the Ta-terminated Ta2AlC(0001)/Cu(111) interface was studied in ML-r2SCAN+rVV10, where its interfacial separation equals 2.22 Å.